Estimated by a model fitted to DFT

SrF2(110) covered by SrZn2P2(0001) was studied in ML-predicted r²SCAN+rVV10, where its ideal work of separation (W_sep) equals 0.46 J m⁻².

PdAs2(100) covered by hexagonal Co(0001) was studied in ML-predicted r²SCAN+rVV10, where its ideal work of separation (W_sep) equals 2.54 J m⁻².

TiAl3(001) covered by YGe3(010) was studied in ML-predicted r²SCAN+rVV10, where its ideal work of separation (W_sep) equals 4.24 J m⁻².

PbS(100) covered by MoC(11-20) was studied in ML-predicted r²SCAN+rVV10 (remark: this method failed a lab check: work of separation), where its ideal work of separation (W_sep) equals 1.88 J m⁻².

Within ML-predicted r²SCAN+rVV10, TiW(111) [bcc (111)] covered by ZrC(100) is found to have an ideal work of separation (W_sep) of 3.23 J m⁻².

Within ML-predicted r²SCAN+rVV10, TaSi2(10-10) covered by Mn2Au(001) is found to have an ideal work of separation (W_sep) of 3.53 J m⁻².

Mg2Si(111) covered by Ni3Ge(111) was studied in ML-predicted r²SCAN+rVV10 (remark: this method failed a lab check: work of separation), where its ideal work of separation (W_sep) equals 1.92 J m⁻².

Within ML-predicted r²SCAN+rVV10, Co2Si(101) covered by Nb2B3(010) is found to have an ideal work of separation (W_sep) of 4.93 J m⁻².

Ag(001) on NbN(110) (rock salt structure) was studied in ML-predicted r²SCAN+rVV10 (remark: this method has passed no lab check, and failed one on pairs that react), where its separation work equals 2.2 J m⁻².

Li2O(111) covered by AuSn(10-10) was studied in ML-predicted r²SCAN+rVV10 (remark: this method failed a lab check: work of separation), where its ideal work of separation (W_sep) equals 0.52 J m⁻².

Within ML-predicted r²SCAN+rVV10, V(110) bonded to N-ended TaN(0001) (tungsten carbide structure) (remark: this method has passed no lab check, and failed one on pairs that react) is found to have a separation work of 7.01 J m⁻².

Within ML-predicted r²SCAN+rVV10, Sc2Se3(001) covered by YRh2(110) (remark: this method failed a lab check: work of separation) is found to have an ideal work of separation (W_sep) of 1.99 J m⁻².

Within ML-predicted r²SCAN+rVV10, P63/mmc Ti2InN(10-10) on P42/mnm IrO2(100) is found to have an ideal work of separation (W_sep) of 4.01 J m⁻².

Within ML-predicted r²SCAN+rVV10, Fe3O4(110) covered by Zr3Te(110) is found to have an ideal work of separation (W_sep) of 4.13 J m⁻².

RbF(100) covered by ZrSiS(001) was studied in ML-predicted r²SCAN+rVV10 (remark: this method failed a lab check: work of separation), where its ideal work of separation (W_sep) equals 0.25 J m⁻².

Ti(0001) on Ga2O3(0001) (corundum structure) was studied in ML-predicted r²SCAN+rVV10 (remark: this method failed a lab check: a work of adhesion's change between two substrates), where its separation work equals 3 J m⁻².

Within ML-predicted r²SCAN+rVV10, P42/mnm MoO2(001) on F-43m BeSe(100) (remark: this method failed a lab check: work of separation) is found to have an ideal work of separation (W_sep) of 2.44 J m⁻².

Within ML-predicted r²SCAN+rVV10, Cmcm YGe(001) on P63/mmc Lu(10-11) is found to have an ideal work of separation (W_sep) of 2.14 J m⁻².

Within ML-predicted r²SCAN+rVV10, Ccce AuSn4(010) on Fm-3m SnTe(110) (remark: this method failed a lab check: work of separation) is found to have an ideal work of separation (W_sep) of 0.55 J m⁻².

Within ML-predicted r²SCAN+rVV10, Pb(001) on VSi-ended V3Si(001) (A15 structure) (remark: this method has passed no lab check, and failed one on pairs that react) is found to have a separation work of 2.01 J m⁻².

Within ML-predicted r²SCAN+rVV10, WP2(021) covered by Fe(110) is found to have an ideal work of separation (W_sep) of 3.57 J m⁻².

BeSe(100) covered by Cs2PtCl6(100) was studied in ML-predicted r²SCAN+rVV10, where its ideal work of separation (W_sep) equals 0.36 J m⁻².

RuAl(110) bonded to TaN(001) (rock salt structure) was studied in ML-predicted r²SCAN+rVV10 (remark: this method has passed no lab check, and failed one on pairs that react), where its separation work equals 3.61 J m⁻².

Within ML-predicted r²SCAN+rVV10, Ag2BaSnSe4(010) covered by LiPd(10-10) (remark: this method failed a lab check: work of separation) is found to have an ideal work of separation (W_sep) of 1.42 J m⁻².